Surrogate-model predictions

Formula & Functional & Remark & Work of separation [J/m²] \\
\hline
hexagonal Zn(0001)/hexagonal AlB2(0001) & ML-predicted r2SCAN+rVV10 & - & 1.42 \\
fcc Ag(100)/orthorhombic PdSi(011) & ML-predicted r2SCAN+rVV10 & - & 2.14 \\
tetragonal W5Si3(110)/hexagonal WC(11-20) & ML-predicted r2SCAN+rVV10 & - & 4.81 \\
rhombohedral Ni3C(10-14)/body-centered tetragonal In(110) & ML-predicted r2SCAN+rVV10 & - & 3.16 \\
B2 ErMg(111)/fluorite-type PtIn2(110) & ML-predicted r2SCAN+rVV10 & - & 2.72 \\
C54-structured TiSi2(010)/Zn(0001) interface & ML-predicted r2SCAN+rVV10 & this method has passed no lab check, and failed one on pairs that react & 2.03 \\
Zr(0001) on Nb2O5(110) (B-type pentoxide structure) & ML-predicted r2SCAN+rVV10 & this method failed a lab check: a work of adhesion's change between two substrates & 3.28 \\
cubic AcH2(111)/cubic DyH2(111) & ML-predicted r2SCAN+rVV10 & - & 0.93 \\
Cmcm VB(010) on P4/mmm Ba2Nb5O9(001) & ML-predicted r2SCAN+rVV10 & - & 4.64 \\
β′-TaRu(101)/orthorhombic FeAl3Si2(001) & ML-predicted r2SCAN+rVV10 & - & 3.88 \\
CsCl-type YbIn(110)/orthorhombic TiSi(001) & ML-predicted r2SCAN+rVV10 & - & 2.11 \\
R-3 BiI3(0001) on R-3m KLaO2(0001) & ML-predicted r2SCAN+rVV10 & - & 0.27 \\
hexagonal NiSb(10-11)/bcc Li(110) & ML-predicted r2SCAN+rVV10 & - & 1.98 \\
Sr-ended SrZrO3(010)/Tl(0001) interface & ML-predicted r2SCAN+rVV10 & this method failed a lab check: a work of adhesion's change between two substrates & 0.6 \\
tetragonal TaAs(103)/D03 LaMg3(110) & ML-predicted r2SCAN+rVV10 & - & 2.18 \\
cubic TiCoSb(110)/tetragonal AgGaSe2(101) & ML-predicted r2SCAN+rVV10 & - & 1.57 \\